| formula | space group | system | method | remark | result |
|---|---|---|---|---|---|
| Mo₆Ga₂Al₃Nb₅Hf | Cm | (111)-oriented surface | ML-RPBE | - | adsorption energy of OH calculated with the RPBE functional -1.6 eV |
| SrGeBrF₃ | Aem2 | - | ML-r²SCAN+rVV10 | - | formation energy from the elements -2.9 eV per atom |
| calcium tungstate | P1̄ | (001)-oriented surface, from the bulk band edges | ML-HSE | - | ionisation energy 8.8 eV |
| tin diselenide | I4̄2d | (112)-oriented surface | ML-r²SCAN | - | surface energy σ 0.4 J m-2 |
| Ag₃La₃Sb₄ | I4̄3d | - | ML-r²SCAN+rVV10 | - | K0 71 GPa |
| V₃RhSr₄O₁₂ | P3m1 | - | ML-HSE | - | predicted energy band gap 1.8 eV |
| ZrHfSiOx glass (Zr:Hf:Si = 39:38:23) | - | - | ML-r²SCAN+rVV10 | a learned potential made the glass | mass density ρm 6.2 g/cm³ |
| PdCaO₂ | P4/mmm | (112)-oriented surface | ML-r²SCAN | - | surface energy σ 1.2 J m-2 |
| bilayer ScI3 | - | - | ML-r²SCAN+rVV10 | this method failed a lab check | interlayer separation energy 0.19 J m-2 |
| AgNiLu | Cmcm | (111)-oriented surface | ML-r²SCAN | - | surface energy σ 1.3 J m-2 |
| K6Ca4NbV3O16 | C2/m | - | ML-r²SCAN+U | - | predicted energy band gap 0.9 eV |
| SrZr₀.₇₅Sn₀.₂₅O₃/BaZr₀.₅Sn₀.₅O₃ heterostructure, pseudomorphic on LaInO₃(001) | - | - | an ML model of a dielectric-dependent hybrid with spin–orbit coupling | this method failed a lab check | electron barrier from the first layer into the second layer 0.5 eV |
| PtNi₆Cu₃Ti₃ | Pm3̄m | (111)-oriented surface | ML-r²SCAN | - | adsorption energy of NH₃ calculated with the r²SCAN functional -1.3 eV |
| copper cadmium tin sulfide (001) deposited on aluminum fluoride (0001), lattice match 2 | - | - | ML-r²SCAN+rVV10 with HSE06 band edges | - | hole barrier from the film into the substrate 7.0 eV |
| RuBiCaO₆ | P3̄1c | point defect V_O⁰, O-rich chemical potentials | ML-r²SCAN | - | energy of formation 1.9 eV |
| TcTi₁₁Pb₁₂O₃₆ | P4mm | - | ML-r²SCAN | - | κL (avg., isotopically pure, 300 K, r2SCAN-BTE) 3.1 W/m·K |
| C12H8CdN2O5 | P-1 | (001) surface, from the bulk band edges | ML-HSE | - | ionisation energy 6.9 eV |
| TiSnO3 | P21/m | Ga on Sn's site, in the growth that favours it most | ML-r²SCAN+rVV10 with HSE06 band edges | further charges may be stable | defect formation energy with EF halfway between the VBM and CBM 1.2 eV |
| Na2Ba4Cd3P6 | Cmcm | - | ML-DD-r²SCANH with spin-orbit coupling | - | predicted energy band gap 1.2 eV |
| amorphous Bi40La37Hf23 oxynitride with 50% N | - | - | ML-r²SCAN+rVV10 | a learned potential made the glass | formation energy -2.0 eV per atom |
| Au₃Cs₃As₂ | R3̄m | - | ML-r²SCAN+rVV10 | - | effective mass (holes) 0.8 m_e |
| NbIO₃ | Pm | - | ML-r²SCAN | - | formation energy from the elements -1.9 eV per atom |
| FeTiSi | P6̄2m | - | ML-r²SCAN | - | Drude plasma energy ħΩ_p 2.1 eV |
| Fe₃Rb₅O₆ | C2/m | - | ML-r²SCAN+U | without LO-TO splitting | highest optical phonon frequency at Γ 722 cm-1 |
| In₆NiEr₂ | Cmmm | - | ML-r²SCAN | - | modulus of rigidity 40 GPa |
| Gd₂PbSe₄ | Pnma | (100)-oriented surface | an ML model of the study of adsorption in HSE06 (starting from r²SCAN's structures) | - | HSE06 adsorption energy of OH 0.7 eV |
| Hf₀.₈₃Te₀.₁Y₀.₀₇Ox glass | - | - | ML-r²SCAN | a learned potential made the glass | εs 19 |
| CuRhO(AsO4) | P21/c | (100) surface, from the bulk band edges | ML-HSE | - | ionisation energy 7.4 eV |
| PdSrCl₆ | R3̄ | - | ML-r²SCAN | - | effective mass (holes) 4 m_e |
| Ta₀.₃₄Mg₀.₂₈Al₀.₂₅Ge₀.₁₃Ox glass | - | - | ML-r²SCAN | a learned potential made the glass | predicted band gap (tail states included) 3.9 eV |
| VB2N6 | Fmm2 | - | ML-HSE | - | clamped-ion dielectric permittivity ε(∞) 6.6 |
| crystalline ReZr gate on zirconia | - | - | ML-r²SCAN | a learned potential made the glass | unrelaxed Wad 4.5 J m-2 |